Machine-learning estimates, not calculations

α-Tl(10-10)/H-phase Ti2AlN(0001) | ML-estimated r²SCAN+rVV10 | separation work: 2.39 J/m2
orthorhombic Ag2O3(110)/rhombohedral CuRhO2(10-14) | ML-estimated r²SCAN+rVV10 | separation work: 2.1 J/m2
orthorhombic Li2PdO2(011)/tetragonal SnO2(101) | ML-estimated r²SCAN+rVV10 | separation work: 1.48 J/m2
I4/mcm CoSn2(101) on P-6m2 WC(10-10) | ML-estimated r²SCAN+rVV10 | separation work: 2.42 J/m2
P63/mmc TiSe(10-10) on I4/mcm Cr5B3(001) | ML-estimated r²SCAN+rVV10 | separation work: 3.5 J/m2
tetragonal NbPd3(112)/cubic AlP(110) | ML-estimated r²SCAN+rVV10 (remark: this method failed a lab check: work of separation) | separation work: 2.43 J/m2
rhombohedral Y2C(10-14)/hexagonal Ho(10-10) | ML-estimated r²SCAN+rVV10 | separation work: 1.86 J/m2
Pnma InSbS3(001) on Fm-3m Na2S(111) | ML-estimated r²SCAN+rVV10 | separation work: 0.35 J/m2
tetragonal V8N(100)/bcc Cr(110) | ML-estimated r²SCAN+rVV10 | separation work: 5.09 J/m2
cubic PbSe(100)/half-Heusler HoNiSb(110) | ML-estimated r²SCAN+rVV10 | separation work: 1.2 J/m2
cubic FeCo(110)/hexagonal WS2(0001) | ML-estimated r²SCAN+rVV10 (remark: this method failed a lab check: work of separation) | separation work: 1.13 J/m2
film of CuAu(101) on anatase-type TiO2(101) | ML-estimated r²SCAN+rVV10 (remark: this method failed a lab check: a work of adhesion's change between two substrates) | ideal work of separation (W_sep): 0.65 J/m2
film of Ti(0001) on CaTiO3(001) | ML-estimated r²SCAN+rVV10 (remark: this method failed a lab check: a work of adhesion's change between two substrates) | ideal work of separation (W_sep): 2.83 J/m2
tetragonal Nb5Te4(110)/tetragonal TiAl3(001) | ML-estimated r²SCAN+rVV10 | separation work: 1.76 J/m2
trigonal Co2AlSi2(01-11)/tetragonal Pt2Si(100) | ML-estimated r²SCAN+rVV10 | separation work: 3.09 J/m2
P4/nmm PrOCl(001) on P42/nmc ZrO2(100) | ML-estimated r²SCAN+rVV10 | separation work: 0.41 J/m2
P-31c Ti3O(10-11) on P-6m2 WN(0001) | ML-estimated r²SCAN+rVV10 | separation work: 5.72 J/m2
face-centered cubic Au(110)/tetragonal TiH2(101) | ML-estimated r²SCAN+rVV10 | separation work: 2.01 J/m2
cubic TaIr3(111)/orthorhombic BeSiN2(100) | ML-estimated r²SCAN+rVV10 (remark: this method failed a lab check: work of separation) | separation work: 3.82 J/m2
hexagonal close-packed Os(10-10)/cubic Mg2Ge(110) | ML-estimated r²SCAN+rVV10 (remark: this method failed a lab check: work of separation) | separation work: 3.25 J/m2
Pm-3m YAg(110) on Fm-3m RbH(110) | ML-estimated r²SCAN+rVV10 (remark: this method failed a lab check: work of separation) | separation work: 0.83 J/m2
orthorhombic SrSn(001)/trigonal Zr5Te6(10-11) | ML-estimated r²SCAN+rVV10 | separation work: 0.75 J/m2
cubic Nb3Ge(100)/orthorhombic Ag2BaSnSe4(001) | ML-estimated r²SCAN+rVV10 (remark: this method failed a lab check: work of separation) | separation work: 2.36 J/m2
cubic BaF2(111)/trigonal Li2CeP2(0001) | ML-estimated r²SCAN+rVV10 | separation work: 0.91 J/m2